At the ML-r²SCAN+rVV10 level, Ni6Sn3Sb2Pb [P63/mmc] shows a bulk modulus of 125 GPa. At the ML-r²SCAN level, MoCoNi$_2$ [No. 139] shows a bulk modulus of 243 GPa. At the ML-r²SCAN level, Mo2AlSi3Rh24 [I41/acd] shows a bulk modulus of 272 GPa. According to ML-r²SCAN, SrSi$_6$Ga$_4$ [No. 187] has a bulk modulus of 75 GPa. At the ML-r²SCAN level, Ag$_6$Sn$_3$Bi$_5$Au$_3$Se$_9$S$_9$ [No. 2] shows a bulk modulus of 36.9 GPa. According to ML-r²SCAN, ThPt$_9$Zn$_2$ [No. 123] has a bulk modulus of 216 GPa. According to ML-r²SCAN, SiRh$_3$Sn$_2$ [No. 123] has a bulk modulus of 167 GPa. According to ML-r²SCAN, SrGaO$_3$ [No. 123] has a bulk modulus of 145 GPa. According to ML-r²SCAN, Zr$_2$InZn [No. 123] has a bulk modulus of 104 GPa. According to ML-r²SCAN, Zr$_2$TiNi$_2$ [No. 71] has a bulk modulus of 140 GPa. At the ML-r²SCAN level, YTh$_3$MnAu$_{12}$ [No. 221] shows a bulk modulus of 121 GPa. At the ML-r²SCAN level, Hf3Pd4Zn4 [C2/m] shows a bulk modulus of 145 GPa. According to ML-GGA-PBEsol, Mg$_3$CrSe$_4$ [No. 221] has a bulk modulus of 71 GPa. According to ML-r²SCAN, MgTi$_4$InC$_2$ [No. 187] has a bulk modulus of 118 GPa. At the ML-r²SCAN level, YScAsSe [No. 160] shows a bulk modulus of 85 GPa. According to ML-r²SCAN, Sc$_2$ZrTiB$_4$ [No. 10] has a bulk modulus of 150 GPa.